Task: estimate the ML-HSE06 result for GaCu$_{5}$OsRh$_{3}$O$_{10}$(1 $\bar{1}$ 1) (P1) (from the bulk band edges).
Answer: ionization potential 5.5 eV

Q: What does ML-r²SCAN+rVV10 give for Dy(CN$_{2}$)F (Cmcm)?
A: The electron band mass is 0.8 m_e.

Q: What does ML-r²SCAN+rVV10 with HSE06 band edges give for the cubic Ca(100)/orthorhombic Na$_{2}$PtO$_{2}$(001) contact (remark: this method failed a lab check)?
A: The electron barrier height is 0.7 eV.

Task: estimate the ML-r²SCAN+rVV10 result for Mn$_{2}$Ge$_{3}$H$_{10}$Se$_{2}$N$_{5}$ (Cm).
Answer: hole eff. mass 4 m_e

Task: estimate the ML-r²SCAN+rVV10 result for amorphous P33Ge18S39Bi10 (remark: a learned potential made the glass).
Answer: E$_{form}$ -0.1 eV atom⁻¹

Q: What does ML-r²SCAN give for SrPbF$_{6}$ (Fm$\bar{3}$m)?
A: The electron band mass is 1.0 m_e.

Task: estimate the ML-r²SCAN result for SiTi$_{2}$N$_{3}$ (Cmcm).
Answer: predicted VBM–CBM gap 0.0 eV

Task: estimate the ML-r²SCAN result for Zr$_{6}$AuAl(0 1 0) (Cmcm).
Answer: workfunction 3.8 eV